These calculated values have been blurred a little, so none is exact

formula, symmetry, case, functional, remark, result
polar orthorhombic HfO2, -, nitrogen replacing an oxygen atom beside magnesium in place of one hafnium atom, approximate HSE06, the host may rearrange around Mg_Hf(0), association energy for Mg_Hf(0) + N_O(+3) → Mg_Hf–N_O(+3) 3.37 eV
GaN, P63mc, "interstitial Co atoms, q = +1, wurtzite, unpaired electrons: 2", approximate HSE06, -, kinetic barrier to long-range diffusion (within the (0 0 1) plane) 1.22 eV